Output of a DFT surrogate for known or invented materials.

At the ML-HSE06 level, MgCdS2 [#122] shows an ε∞ of 4.41.

At the ML-HSE06 level, LiTiOF3 [#7] shows an ε∞ of 2.90.